BaNb6Ga3PdO13 in P-1 was studied in ML-r2SCAN meta-GGA, where its strongest infrared line wavenumber equals 496 cm^-1.
SrN4 in P21/c was studied in ML-r2SCAN meta-GGA, where its strongest infrared line wavenumber equals 1771 cm^-1.
Within ML-r2SCAN meta-GGA, LaNdAl2As4O16 in P-1 is found to have a strongest infrared line wavenumber of 781 cm^-1.
NiGaCr4S8 in F-43m was studied in ML-r2SCAN and PBEsol+U, where its strongest infrared line wavenumber equals 343 cm^-1.
Rb<sub>2</sub>ZnBr<sub>4</sub> (rubidium tetrabromozincate) in #4 was studied in ML-r2SCAN+rVV10 and r2SCAN, where its strongest infrared line wavenumber equals 215 cm^-1.
Within ML-r2SCAN meta-GGA, LiAlO<sub>2</sub> (lithium aluminate) in #122 is found to have a strongest infrared line wavenumber of 731 cm^-1.
CaTiPO<sub>5</sub> in #15 was studied in ML-r2SCAN+U and HSE06, where its strongest infrared line wavenumber equals 882 cm^-1.
Within ML-r2SCAN meta-GGA, Hf3Mg3(TeO6)(PO4)2 in P321 is found to have a strongest infrared line wavenumber of 893 cm^-1.
Within ML-r2SCAN meta-GGA, Ca6Mg7F26 in Immm is found to have a strongest infrared line wavenumber of 417 cm^-1.
Ba2Ca3F10 in C2 was studied in ML-r2SCAN meta-GGA, where its strongest infrared line wavenumber equals 269 cm^-1.
Na<sub>6</sub>CoTe<sub>4</sub> in #137 was studied in ML-r2SCAN+U and HSE06, where its strongest infrared line wavenumber equals 155 cm^-1.
Within ML-r2SCAN+rVV10 and r2SCAN, Ca<sub>4</sub>CdHg<sub>3</sub>As<sub>4</sub>Br<sub>4</sub> in #51 is found to have a strongest infrared line wavenumber of 166 cm^-1.